| compound | symmetry | case | functional | remark | result |
|---|---|---|---|---|---|
| Pm-3m ScRh3(100) on P21/m V2O5(001) | - | - | ML-r²SCAN+rVV10 with HSE06 band edges | this method failed a lab check | electron barrier height 0.21 eV |
| non-crystalline La25.1Si12.4O62.5 | - | - | ML-r²SCAN+rVV10 | a learned potential made the glass | formation energy -3.55 eV per atom |
| interface between crystalline RhTi and HfO2, with 2 interfacial O atoms per nm² | - | - | ML-r²SCAN | a learned potential made the glass | unrelaxed Wad 3.93 J m-2 |
| Tl (0001)/YAlO3 (100) | - | - | ML-r²SCAN+rVV10 | this method failed a lab check | W_sep 0.61 J m-2 |
| Cu (110)/1L-ZrSe3 junction | - | - | ML-r²SCAN+rVV10 | - | work per unit area to rigidly separate the interface 1.60 J m-2 |
| rhombohedral YMg4Zr2ScAu8 | R3m, rhombohedral | - | ML-r²SCAN | - | heat of formation -0.69 eV per atom |
| tetragonal ZrSiO4 (110)/hexagonal ZnO (11-20) junction | - | - | ML-r²SCAN+rVV10 with HSE06 band edges | - | barrier height for holes going from ZrSiO4 to ZnO -1.49 eV |
| orthorhombic Ba3CaPt | Fdd2, orthorhombic | - | ML-r²SCAN | - | electron-phonon resistivity at 300 K 86 μΩ·cm |
| tetragonal Tl2Ba2GeSe5 | I4/m, tetragonal | - | ML-r²SCAN+rVV10 | - | G 13.2 GPa |
| Tl2IBr | R-3m | - | ML-r²SCAN+rVV10 | - | effective mass (holes) 0.40 m_e |
| orthorhombic InOBr (indium oxybromide) | Pmmn, orthorhombic | point defect Mg_In | an ML model of the study of a defect (r²SCAN+rVV10, against HSE06's band edges, with one trapped carrier's self-interaction removed) | further charges may be stable | defect formation enthalpy at mid-gap EF under the growth conditions most favourable to the defect 1.40 eV |
| rhombohedral RbYS2 (10-14)/tetragonal HfO2 (100) junction | - | - | ML-r²SCAN+rVV10 with HSE06 band edges | - | barrier height for holes going from RbYS2 to HfO2 1.82 eV |